Estimated by a model fitted to DFT

| Formula | Method | Work of separation [J/m²] |
|---|---|---|
| SrCaSi (100) covered by P (010) | ML-predicted r2SCAN+rVV10 | 1.03 |